Co2Ir5Ge in Amm2, (111) surface by an ML model of the study of adsorption in HSE06 (starting from r²SCAN's structures) => HSE06 adsorption energy of CO -2.3 eV
Sc₁₂MgCo₅ in Immm, #71, (010) surface plane by an ML model of the study of adsorption in HSE06+D4 (starting from r²SCAN's structures) => energy of adsorption of hydrogen from D4-corrected HSE06 -1.2 eV
η-W₄Fe₂C, (111) surface plane by ML-r²SCAN => ΔE_H* (r2SCAN) -1.0 eV
Zr₂O in Pbcn, #60, (121) surface plane by ML-RPBE => RPBE adsorption energy of H -1.0 eV
Cu₁₉As₂ in P3̄, #147, (0001) surface plane by ML-RPBE => RPBE-calculated adsorption energy E_ads for CH₃ 1.1 eV
HfPt₂Au in Pmmn, #59, (001) surface plane by an ML model of the study of adsorption in HSE06+D4 (starting from r²SCAN's structures) => CO adsorption energy (HSE06+D4) -1.1 eV
NbCoSi in Pnma, (101) surface by ML-RPBE => RPBE adsorption energy of N -1.3 eV
Zr₆Fe₂Pd in Immm, #71, (121) surface plane by ML-RPBE => RPBE adsorption energy of C 0.7 eV
Cr₁₁Si₃MoIr₅ in P3̄1m, #162, (0001) surface plane by an ML model of the study of adsorption in HSE06+D4 (starting from r²SCAN's structures) => COOH adsorption energy (HSE06+D4) -1.9 eV
BaBiScTe₄ in Pnma, #62, (121) surface plane by ML-RPBE => RPBE adsorption energy of N 1.2 eV
SrCa3GeSi in R-3m, (0001) surface by an ML model of the study of adsorption in HSE06 (starting from r²SCAN's structures) => ΔE_O* (HSE06) -0.5 eV
Co15Ru15In2Cr28 in P4/mmm, (001) surface by ML-RPBE => RPBE adsorption energy of H -0.2 eV